Estimates, from a fitted model

For each compound: ML-estimated band gap [electron-volts]; ML-estimated bulk modulus [GPa]; ML-estimated formation enthalpy [eV/atom]; ML-estimated Debye θ [K]
K₂Tc₀.₉₇Si₀.₀₃F₆: 3.30 30.0 -2.83 280
Fe₀.₁₅₃Ta₀.₀₁₇ZrSe₂: 0.44 49.6 -1.42 230
In₂Cu₂GeSe₆: 1.28 42.9 -0.47 210
Tl₁.₈Cs₀.₂In₃CuSe₆: 1.37 29.4 -0.58 160
Ga₁.₉Cu₀.₀₆S₂.₉₄: 2.71 49.6 -0.99 310
Ba₀.₀₄K₂Sn₂Zn₀.₉₆Se₆: 1.97 19.1 -0.84 170
CeRb3Br6: 3.10 14.2 -2.12 130
LiSr2Cr0.15Mn0.85O6: 1.20 93 -2.36 420
CdBi₀.₉Y₀.₁ClO₂: 3.08 49.5 -1.46 210
KI0.99Al0.01: 5.95 12.1 -1.70 130
BeZnHgSe₃: 1.89 65 -0.63 230
RuPbBrO₂: 1.19 59 -1.04 200
Ba3Ho2(AsS4)4: 2.48 31.5 -1.17 230
ZnH₈SeO₈: 5.31 26.3 -1.08 330
Bi0.8Rh0.2AuCl6: 1.67 13.9 -0.63 130
Y(AsS)3: 1.63 34.3 -0.91 240